Estimates for ideal, clean interfaces

Nb(110)/quartz-type SiO2(0001) by ML-estimated r2SCAN+rVV10 (remark: this method failed a lab check: a work of adhesion's change between two substrates) -> interface separation energy 0.31 J m⁻²
AlF3(11-20) [R-3c] with a Ti3B4(001) [Immm] overlayer by ML-estimated r2SCAN+rVV10 (remark: this method failed a lab check: work of separation) -> work of separation per unit area 1.11 J m⁻²
ThOS(001) [P4/nmm] with a CuAl(10-1) [C2/m] overlayer by ML-estimated r2SCAN+rVV10 (remark: this method failed a lab check: work of separation) -> work of separation per unit area 0.98 J m⁻²
Fm-3m ScAs(100) on P4/nmm TmOI(001) by ML-estimated r2SCAN+rVV10 (remark: this method failed a lab check: work of separation) -> work of separation per unit area 0.47 J m⁻²
Pn-3m Ag2O(100) on Aea2 Si2CN4(100) by ML-estimated r2SCAN+rVV10 -> work of separation per unit area 1.66 J m⁻²
Ti2AlN(0001) [P63/mmc] with a NbGa3(001) [I4/mmm] overlayer by ML-estimated r2SCAN+rVV10 -> work of separation per unit area 4.43 J m⁻²
HfB12(110) [Fm-3m] with an YNi2(110) [Fd-3m] overlayer by ML-estimated r2SCAN+rVV10 -> work of separation per unit area 5.02 J m⁻²
Pnma GeSe(001) on F-43m TaRuSb(110) by ML-estimated r2SCAN+rVV10 -> work of separation per unit area 1.66 J m⁻²
Nd2O3(0001) [P-3m1] with a Hf3AlN(001) [Cmcm] overlayer by ML-estimated r2SCAN+rVV10 (remark: this method failed a lab check: work of separation) -> work of separation per unit area 1.88 J m⁻²
Ba2PCl(0001) [R-3m] with a SiO2(10-10) [P3221] overlayer by ML-estimated r2SCAN+rVV10 -> work of separation per unit area 1.5 J m⁻²
ZnCl2(010) [Pna21] with a Cu2GeTe3(010) [Imm2] overlayer by ML-estimated r2SCAN+rVV10 (remark: this method failed a lab check: work of separation) -> work of separation per unit area 0.31 J m⁻²
InI(010) [Cmcm] with an Ir2P(111) [Fm-3m] overlayer by ML-estimated r2SCAN+rVV10 (remark: this method failed a lab check: work of separation) -> work of separation per unit area 1.2 J m⁻²
ThRh3(110) [Pm-3m] with a MnPt(001) [P4/mmm] overlayer by ML-estimated r2SCAN+rVV10 -> work of separation per unit area 4.63 J m⁻²
BeF2(10-10) [P3121] with a PtO2(010) [Pnnm] overlayer by ML-estimated r2SCAN+rVV10 -> work of separation per unit area 1.57 J m⁻²
GaN(110) [F-43m] with a NiB(010) [Cmcm] overlayer by ML-estimated r2SCAN+rVV10 (remark: this method failed a lab check: work of separation) -> work of separation per unit area 1.53 J m⁻²
TiTe2(0001) [P-3m1] with a Ni2In3(0001) [P-3m1] overlayer by ML-estimated r2SCAN+rVV10 -> work of separation per unit area 0.74 J m⁻²
Hf3AlN(001) [Cmcm] with a MoO2(100) [P42/mnm] overlayer by ML-estimated r2SCAN+rVV10 -> work of separation per unit area 3.2 J m⁻²
Na2S(110) [Fm-3m] with a TiSb2(101) [I4/mcm] overlayer by ML-estimated r2SCAN+rVV10 (remark: this method failed a lab check: work of separation) -> work of separation per unit area 0.73 J m⁻²
CrB(111) [Cmcm] with a TbAs(100) [Fm-3m] overlayer by ML-estimated r2SCAN+rVV10 -> work of separation per unit area 2 J m⁻²
Ir(111) on Al2O3(0001) (corundum structure) by ML-estimated r2SCAN+rVV10 (remark: this method failed a lab check: a work of adhesion's change between two substrates) -> interface separation energy 1.05 J m⁻²
TiN(001)/TaN-terminated Ta2N(10−11) by ML-estimated r2SCAN+rVV10 (remark: this method has passed no lab check, and failed one on pairs that react) -> interface separation energy 1.82 J m⁻²
Fd-3m LaMg2(100) on I4/mmm VNi3(001) by ML-estimated r2SCAN+rVV10 -> work of separation per unit area 2.95 J m⁻²
TaN(10-10) [P-6m2] with a MoP(10-10) [P-6m2] overlayer by ML-estimated r2SCAN+rVV10 -> work of separation per unit area 1.12 J m⁻²
I41md NbP(001) on P-421m AgYTe2(001) by ML-estimated r2SCAN+rVV10 (remark: this method failed a lab check: work of separation) -> work of separation per unit area 1.79 J m⁻²